Estimated by a model fitted to DFT

Compound; System; Method; Remark; Ε(+3/+2) above the valence band maximum [eV]
zinc-blende BN; Fe_i defect next to a single Si atom replacing B; ML-HSE06; shallow levels aren't counted; 0.68